Approximate values from a learned model for possibly hypothetical materials:

ML-RPBE gives the (100) surface of La4Y3Co31Ag (P-43m) an adsorption energy of CH3 by RPBE of 0.34 eV.

ML-r2SCAN+rVV10 with HSE06 band edges predicts that 1L-MoSi2N4 in contact with TiC(100) (remark: this method failed a lab check) has an electron barrier of 0.77 eV.

ML-r²SCAN predicts that CaV3InGa10O25 (P21/c, monoclinic) has a formation energy of -2.27 eV per atom.

ML-r²SCAN gives KNd9Nb16O54 (Pnma, orthorhombic) (remark: 4f levels left out) an estimated band gap of 2.89 eV.

ML-HSE06 predicts that Si0.47Sc0.32La0.21O1.73 glass (remark: a learned potential made the glass) has an estimated gap with tail states of 5.67 eV.

ML-r²SCAN gives the neutral O vacancy (V_{O}) in TlSnO2 (R-3m, rhombohedral) (O-rich) a formation energy of 3.08 eV.

ML-r²SCAN gives the Fe2Al5Ge3 (1-11) surface (P1, triclinic) a work function of 4.37 eV.

ML-RPBE predicts that the InPSe2S2 (110) surface (P-4, tetragonal) has an adsorption energy of CO by RPBE of -0.21 eV.

ML-r2SCAN+rVV10 predicts that Fm-3m TaC(100) on F-43m BP(110) (remark: this method failed a lab check) has a work of separation of 1.52 J/m².

ML-r2SCAN+rVV10 gives the Li2Lu2Mg5Te3S6 (10-17) surface (R-3m, rhombohedral) an ionization energy of 5.00 eV.

ML-LDA gives BaLaScZrO6 (C2/m) a bulk modulus of 171 GPa.

ML-r2SCAN+U predicts that Li6MnNi5As2O14 (P1) has a shear modulus of 79 GPa.

ML-r²SCAN gives the Hf2Ni–c-BN(110) interface an interface energy of 2.48 J/m².

ML-r2SCAN+rVV10 gives the (110) surface plane of ZnSiAs2 (zinc silicon diarsenide) (P-42c, tetragonal) (from the bulk band edges) an ionization energy of 5.03 eV.

ML-r2SCAN with HSE06's shift predicts that zirconium aluminum oxynitride glass (Zr0.56Al0.44O1.526N0.17) (remark: a learned potential made the glass; this method failed a lab check) has an estimated Tauc gap of 4.31 eV.

ML-r²SCAN predicts that La2Au2Cd (P4/mbm, tetragonal) has a bulk modulus of 69 GPa.